formula & symmetry & case & method & remark & result \\
\hline
Zn$_{4}$ZrMg & P6/mmm & vacancy-mediated Zr self-diffusion, path: the easiest & ML-r²SCAN on a learned potential's paths & - & migration barrier 2.08 eV \\
AlRh$_{3}$Ge & P2$_{1}$/m & - & ML-DFT-r2SCAN & - & plasma frequency 3.23 eV \\
rhombohedral Ga$_{2}$O$_{3}$(01-12)/hexagonal MoTe$_{2}$(0001) heterostructure & - & - & ML-r²SCAN+rVV10 with HSE06 band edges & - & valence offset (film less substrate) -2.58 eV \\
amorphous silicon phosphorus aluminum oxide (Si$_{0.85}$P$_{0.11}$Al$_{0.04}$O$_{2.035}$) & - & - & ML-r²SCAN+rVV10 & a learned potential made the glass & formation energy -2.89 eV/atom \\
Y$_{4}$C$_{3}$ & I-43d & - & ML-DFT-r2SCAN & - & static dielectric constant 79 \\
Ni3GeO5 & P-31m & - & ML-GW (G0W0 from r²SCAN) & - & estimated band gap 3.41 eV \\
Zn$_{4}$MgSc(21-32) slab & P6/mmm & - & ML-DFT-r2SCAN & - & work function 3.89 eV \\
Sn$_{4}$Mn$_{3}$Ni$_{8}$O$_{15}$ & C2/m & - & ML-r²SCAN+U & - & shear modulus 68 GPa \\
Ag2Pd2Ge & P4/mbm & - & ML-DFT-r2SCAN & - & plasma frequency 5.30 eV \\
tetragonal CuInS$_{2}$(101) covered by cubic Pt(111) & - & - & ML-r²SCAN+rVV10 & this method failed a lab check & work of separation 1.86 J/m² \\
ReIr on amorphous HfSiO4 with 7 O/nm² between them & - & - & ML-DFT-r2SCAN & a learned potential made the glass; this method failed a lab check & effective work function 5.94 eV \\
hexagonal MoC(11-20) covered by cubic ScAs(100) & - & - & ML-r²SCAN+rVV10 & this method failed a lab check & work of separation 2.46 J/m² \\